Surrogate-model predictions

{"compound": "P-3m1 Ta2C(01-11) on Cmc21 Ag2GeS3(010)", "method": "ML-predicted r2SCAN+rVV10", "remark": "this method failed a lab check: work of separation", "work of separation [J m-2]": 2.43}
{"compound": "Pm-3m Cu3Au(100) on P4/mmm NbIr(101)", "method": "ML-predicted r2SCAN+rVV10", "work of separation [J m-2]": 3.83}